monolayer SnS2 on HfSiS was studied in ML-r²SCAN+rVV10 with HSE06 band edges (remark: this method failed a lab check), where its barrier height Φ<sub>Bn</sub> equals 0.25 eV.

Within ML-r²SCAN+rVV10, Nb(110)/Li<sub>3</sub>PO<sub>4</sub>(010) (remark: this method failed a lab check) is found to have a separation work of 0.74 J/m².